Surrogate-model predictions

Within ML-r2SCAN+rVV10, cubic RbF (100) covered by orthorhombic V3B4 (001) (remark: this method failed a lab check: work of separation) is found to have a work of separation of 0.52 J/m².